ML-r2SCAN+rVV10 gives amorphous Ga24Li22Se54 (remark: a learned potential made the glass) a Young's modulus (Y) of 36 GPa. ML-r2SCAN+rVV10 gives a-Si–B–O–N (20.1 at.% Si, 18.6 at.% B, 47.8 at.% O and 13.5 at.% N) (remark: a learned potential made the glass) a Young's modulus (Y) of 65 GPa. ML-r2SCAN+rVV10 predicts that a-LaGeTe (atomic ratio La:Ge:Te = 31:5:64) (remark: a learned potential made the glass) has a Young's modulus (Y) of 34 GPa. ML-r2SCAN+rVV10 predicts that a-Bi–B–Zr–O (26.4 at.% Bi, 6.6 at.% B, 5.8 at.% Zr and 61.2 at.% O) (remark: a learned potential made the glass) has a Young's modulus (Y) of 51 GPa. ML-r2SCAN+rVV10 gives amorphous Ti83Hf12Ba5 oxide (remark: a learned potential made the glass) a Young's modulus (Y) of 120 GPa. ML-r2SCAN+rVV10 predicts that a-GeTeSe (atomic ratio Ge:Te:Se = 15:16:69) (remark: a learned potential made the glass) has a Young's modulus (Y) of 14 GPa. ML-r2SCAN+rVV10 predicts that amorphous Al54Ge33B13 oxide (remark: a learned potential made the glass) has a Young's modulus (Y) of 106 GPa. ML-r2SCAN+rVV10 gives a-AgSiSbTe (atomic ratio Ag:Si:Sb:Te = 2:20:30:48) (remark: a learned potential made the glass) a Young's modulus (Y) of 23 GPa. ML-r2SCAN+rVV10 gives a-Hf–Al–O–N (21.7 at.% Hf, 16.4 at.% Al, 49.5 at.% O and 12.4 at.% N) (remark: a learned potential made the glass) a Young's modulus (Y) of 162 GPa. ML-r2SCAN+rVV10 predicts that a-Si–Mg–Al–O (26.7 at.% Si, 5 at.% Mg, 3.9 at.% Al and 64.3 at.% O) (remark: a learned potential made the glass) has a Young's modulus (Y) of 75 GPa. ML-r2SCAN+rVV10 gives a-GeSiTe (atomic ratio Ge:Si:Te = 40:26:34) (remark: a learned potential made the glass) a Young's modulus (Y) of 46 GPa. ML-r2SCAN+rVV10 gives amorphous Si68Ba21P7Al4 oxide (remark: a learned potential made the glass) a Young's modulus (Y) of 54 GPa. ML-r2SCAN+rVV10 predicts that a-BCN:H (18 at.% B, 17 at.% C, 32 at.% N and 33 at.% H, 1.753 g/cc) (remark: a learned potential made the glass) has a Young's modulus (Y) of 83 GPa. ML-r2SCAN+rVV10 predicts that a-TiSbSe (atomic ratio Ti:Sb:Se = 10:13:77) (remark: a learned potential made the glass) has a Young's modulus (Y) of 18 GPa. ML-r2SCAN+rVV10 gives a-Al–Ge–Zr–O (22.2 at.% Al, 10.7 at.% Ge, 4.1 at.% Zr and 63 at.% O) (remark: a learned potential made the glass) a Young's modulus (Y) of 129 GPa. ML-r2SCAN+rVV10 gives amorphous Si83Al10Y7 oxide (remark: a learned potential made the glass) a Young's modulus (Y) of 70 GPa. ML-r2SCAN+rVV10 predicts that a-Y–Zr–O–N (38.6 at.% Y, 5.8 at.% Zr, 27.8 at.% O and 27.8 at.% N) (remark: a learned potential made the glass) has a Young's modulus (Y) of 108 GPa. ML-r²SCAN gives amorphous Ni63B20Ta11P6 (remark: a learned potential made the glass; the modulus is about 15% above a fully relaxed glass's) a Young's modulus (Y) of 153 GPa. ML-r2SCAN+rVV10 predicts that amorphous Ag34Se52Te14 (remark: a learned potential made the glass) has a Young's modulus (Y) of 31 GPa. ML-r2SCAN+rVV10 predicts that amorphous Co53La47 oxynitride with 28% N (remark: a learned potential made the glass) has a Young's modulus (Y) of 81 GPa. ML-r2SCAN+rVV10 predicts that a-GeTeSeS (atomic ratio Ge:Te:Se:S = 36:12:4:48) (remark: a learned potential made the glass) has a Young's modulus (Y) of 21 GPa. ML-r2SCAN+rVV10 predicts that a-Si–Al–Ba–O (22.1 at.% Si, 8.1 at.% Al, 6.6 at.% Ba and 63.1 at.% O) (remark: a learned potential made the glass) has a Young's modulus (Y) of 63 GPa. ML-r2SCAN+rVV10 predicts that a-Si–P–Al–O (21.8 at.% Si, 6.6 at.% P, 4.6 at.% Al and 67 at.% O) (remark: a learned potential made the glass) has a Young's modulus (Y) of 65 GPa. ML-r2SCAN+rVV10 gives amorphous In61Ni22Y17 oxide (remark: a learned potential made the glass) a Young's modulus (Y) of 106 GPa.